Estimates for ideal, clean interfaces

Task: estimate the ML-predicted r2SCAN+rVV10 result for Tl(0001) on Ni2Si(210) (Co2Si structure) (remark: this method has passed no lab check, and failed one on pairs that react).
Answer: reversible work per unit area to separate the interface into two free surfaces 1.6 J m-2

Task: estimate the ML-predicted r2SCAN+rVV10 result for OsB2(210) with an Al(111) overlayer (remark: this method has passed no lab check, and failed one on pairs that react).
Answer: reversible work per unit area to separate the interface into two free surfaces 2.6 J m-2

Q: What does ML-predicted r2SCAN+rVV10 give for the TbMg(100)/Cu3VS4(100) interface (remark: this method failed a lab check: work of separation)?
A: The work per unit area to separate the interface into two free surfaces is 2.6 J m-2.

Task: estimate the ML-predicted r2SCAN+rVV10 result for I4/mmm NbPd3(112) on I41/amd TiO2(101) (remark: this method failed a lab check: work of separation).
Answer: work per unit area to separate the interface into two free surfaces 1.4 J m-2

Task: estimate the ML-predicted r2SCAN+rVV10 result for the MgSc2S4(110)/Rb2S3(100) interface.
Answer: work per unit area to separate the interface into two free surfaces 0.8 J m-2

Task: estimate the ML-predicted r2SCAN+rVV10 result for P6/mmm VB2(10-11) on P63/mmc ScTe(10-13).
Answer: work per unit area to separate the interface into two free surfaces 2.3 J m-2

Q: What does ML-predicted r2SCAN+rVV10 give for I-42d CuGaS2(101) on Pnnm CaBr2(110)?
A: The work per unit area to separate the interface into two free surfaces is 0.4 J m-2.

Task: estimate the ML-predicted r2SCAN+rVV10 result for P63/mmc Be(10-10) on Fm-3m AcH2(111).
Answer: work per unit area to separate the interface into two free surfaces 1.6 J m-2

Task: estimate the ML-predicted r2SCAN+rVV10 result for the MoSi2(001)/Si(111) interface (remark: this method failed a lab check: work of separation).
Answer: work per unit area to separate the interface into two free surfaces 2.7 J m-2

Task: estimate the ML-predicted r2SCAN+rVV10 result for the PrB6(111)/ScAl3C3(0001) interface (remark: this method failed a lab check: work of separation).
Answer: work per unit area to separate the interface into two free surfaces 1.6 J m-2

Q: What does ML-predicted r2SCAN+rVV10 give for Fm-3m Cu(100) on C2/m Hf2Te(100)?
A: The work per unit area to separate the interface into two free surfaces is 2.3 J m-2.

Q: What does ML-predicted r2SCAN+rVV10 give for Nb2C(01−11) with a Ce(001) overlayer (remark: this method has passed no lab check, and failed one on pairs that react)?
A: The reversible work per unit area to separate the interface into two free surfaces is 3 J m-2.

Q: What does ML-predicted r2SCAN+rVV10 give for the Ta3Al2C(100)/CdAs2O6(10-12) interface (remark: this method failed a lab check: work of separation)?
A: The work per unit area to separate the interface into two free surfaces is 3 J m-2.

Task: estimate the ML-predicted r2SCAN+rVV10 result for the BaNbO3(110)/RuO2(110) interface.
Answer: work per unit area to separate the interface into two free surfaces 2.3 J m-2

Q: What does ML-predicted r2SCAN+rVV10 give for Pmmn TaNi3(010) on R-3m NaHF2(11-20) (remark: this method failed a lab check: work of separation)?
A: The work per unit area to separate the interface into two free surfaces is 1 J m-2.

Q: What does ML-predicted r2SCAN+rVV10 give for Pm-3m MgPd(111) on P6/mmm TaB2(0001)?
A: The work per unit area to separate the interface into two free surfaces is 3.4 J m-2.

Task: estimate the ML-predicted r2SCAN+rVV10 result for the TaB2(10-11)/LaCu2(10-11) interface.
Answer: work per unit area to separate the interface into two free surfaces 2.6 J m-2

Task: estimate the ML-predicted r2SCAN+rVV10 result for the NiGe(101)/Na2O(111) interface (remark: this method failed a lab check: work of separation).
Answer: work per unit area to separate the interface into two free surfaces 0.9 J m-2

Q: What does ML-predicted r2SCAN+rVV10 give for the LaZn(110)/TaN(11-20) [P-6m2] interface?
A: The work per unit area to separate the interface into two free surfaces is 3.6 J m-2.

Q: What does ML-predicted r2SCAN+rVV10 give for the YAg(111)/IrSi(011) interface?
A: The work per unit area to separate the interface into two free surfaces is 3.1 J m-2.

Task: estimate the ML-predicted r2SCAN+rVV10 result for ZrSi(111) with a Ce(001) overlayer (remark: this method has passed no lab check, and failed one on pairs that react).
Answer: reversible work per unit area to separate the interface into two free surfaces 2.7 J m-2

Task: estimate the ML-predicted r2SCAN+rVV10 result for the GeSe(100)/CaI2(0001) interface.
Answer: work per unit area to separate the interface into two free surfaces 0.2 J m-2

Task: estimate the ML-predicted r2SCAN+rVV10 result for the TiSi2(010) [Cmcm]/PmPo(100) interface.
Answer: work per unit area to separate the interface into two free surfaces 1.8 J m-2

Task: estimate the ML-predicted r2SCAN+rVV10 result for the Cu(100)/ZrW2(111) interface.
Answer: work per unit area to separate the interface into two free surfaces 4.1 J m-2